Formula, Symmetry, Theory, Result
Y2NiPtO6, R3, ML-r²SCAN, tensile modulus 149 GPa
IrIn6Ge2, P-62m, ML-r²SCAN, Ranganathan–Ostoja-Starzewski anisotropy index 0.41